Estimates for ideal, clean interfaces

- monoclinic magnesium tungstate (010) deposited on orthorhombic SrGd2O4 (001): estimated r2SCAN+rVV10 work of interfacial separation 1.1 J/m²
- Cmmm BiTi8O7(010) on P63/mmc LaSeF(10-12): estimated r2SCAN+rVV10 (remark: this method failed a lab check: work of separation) work of interfacial separation 1 J/m²
- wurtz-kesterite Ag2ZnSiS4 (010) deposited on orthorhombic YCuS2 (001): estimated r2SCAN+rVV10 work of interfacial separation 0.5 J/m²
- hcp osmium (0001) deposited on rhombohedral scandium borate (10-11): estimated r2SCAN+rVV10 (remark: this method failed a lab check: work of separation) work of interfacial separation 0.9 J/m²
- lead (111) on niobium pentoxide (110) (B-type pentoxide type): estimated r2SCAN+rVV10 (remark: this method failed a lab check: a work of adhesion's change between two substrates) work of separation (WoS) 0.5 J/m²
- Fm-3m Au(100) on Fd-3m ZnAl2O4(100): estimated r2SCAN+rVV10 (remark: this method failed a lab check: work of separation) work of interfacial separation 1 J/m²
- AlB2-type yttrium disilicide (10-11) deposited on tetragonal dinickel boride (110): estimated r2SCAN+rVV10 work of interfacial separation 3.6 J/m²
- cubic hafnium dodecaboride (111) deposited on corundum-type Mg4Nb2O9 (0001): estimated r2SCAN+rVV10 (remark: this method failed a lab check: work of separation) work of interfacial separation 1.1 J/m²
- trigonal lanthanum oxyselenide (0001) deposited on tetragonal Sr4As2O (001): estimated r2SCAN+rVV10 work of interfacial separation 0.7 J/m²
- ruthenium aluminide (110) on thorium dioxide (110) (fluorite type): estimated r2SCAN+rVV10 (remark: this method failed a lab check: a work of adhesion's change between two substrates) work of separation (WoS) 1.3 J/m²
- rock-salt thorium monophosphide (100) deposited on bcc tantalum (100): estimated r2SCAN+rVV10 work of interfacial separation 2.6 J/m²
- cubic ZrRu (110) deposited on double perovskite tricalcium tungstate (10-1): estimated r2SCAN+rVV10 (remark: this method failed a lab check: work of separation) work of interfacial separation 2.5 J/m²
- fcc cobalt (110) deposited on rhombohedral KPrS2 (10-14): estimated r2SCAN+rVV10 (remark: this method failed a lab check: work of separation) work of interfacial separation 1.3 J/m²
- fcc platinum (110) deposited on cubic potassium hexachloroplatinate (110): estimated r2SCAN+rVV10 (remark: this method failed a lab check: work of separation) work of interfacial separation 0.9 J/m²
- cubic cadmium fluoride (111) deposited on hexagonal sodium arsenide (0001): estimated r2SCAN+rVV10 work of interfacial separation 0.8 J/m²
- δ-Ni2Si (100) deposited on tetragonal Nb3Si (100): estimated r2SCAN+rVV10 work of interfacial separation 4.4 J/m²
- scheelite-type zirconium germanate (001) deposited on tetragonal Ca4Sb2O (001): estimated r2SCAN+rVV10 work of interfacial separation 0.8 J/m²
- Im-3m Na(110) on Pm-3m ZrRh3(100): estimated r2SCAN+rVV10 work of interfacial separation 1.5 J/m²
- orthorhombic Cu2SnTe3 (121) deposited on fcc palladium (100): estimated r2SCAN+rVV10 work of interfacial separation 2.7 J/m²
- Pnnm Bi2O2S(021) on R-3m Ba2NF(01-12): estimated r2SCAN+rVV10 work of interfacial separation 1.2 J/m²
- tetragonal Ti5Te4 (110) deposited on C15 YRh2 (100): estimated r2SCAN+rVV10 work of interfacial separation 1.8 J/m²
- CuPd(110) on ZrO2-ended BaZrO3(001) (cubic perovskite structure): estimated r2SCAN+rVV10 (remark: this method failed a lab check: a work of adhesion's change between two substrates) work of separation (WoS) 1.4 J/m²
- fcc silver (110) deposited on rhombohedral PdCoO2 (01-12): estimated r2SCAN+rVV10 work of interfacial separation 1.6 J/m²
- I4/mcm CuAl2(101) on P4/nmm BiOBr(001): estimated r2SCAN+rVV10 (remark: this method failed a lab check: work of separation) work of interfacial separation 0.3 J/m²
- R32 Ni3S2(01-12) on R-3m CsICl2(01-12): estimated r2SCAN+rVV10 (remark: this method failed a lab check: work of separation) work of interfacial separation 1.5 J/m²
- cubic LaMg (110) deposited on C15 ZrW2 (100): estimated r2SCAN+rVV10 work of interfacial separation 3 J/m²
- cubic zirconium nitride (100) deposited on cubic trivanadium silicide (100): estimated r2SCAN+rVV10 work of interfacial separation 3.6 J/m²
- Pm-3m TiTc(110) on Fm-3m MgO(100): estimated r2SCAN+rVV10 (remark: this method failed a lab check: work of separation) work of interfacial separation 0.9 J/m²
- P4/mmm NbRu(111) on Im-3m Li(110): estimated r2SCAN+rVV10 work of interfacial separation 2.8 J/m²
- Pbcn V2C(111) on Fm-3m ZrC(100): estimated r2SCAN+rVV10 work of interfacial separation 3.2 J/m²
- orthorhombic titanium monosilicide (001) deposited on hexagonal dysprosium (0001): estimated r2SCAN+rVV10 work of interfacial separation 3.1 J/m²
- fluorite-type praseodymium dihydride (110) deposited on silica (110) [I-42d]: estimated r2SCAN+rVV10 (remark: this method failed a lab check: work of separation) work of interfacial separation 2 J/m²